Properties predicted by machine learning.

| Formula | Space group | System | Functional | Remark | E_CBM - E(-1/0) [eV] |
|---|---|---|---|---|---|
| Ca2CdZnS4 | I-42m | Cd on Zn's site | ML-HSE06 hybrid DFT | further charges may be stable | 0.01 |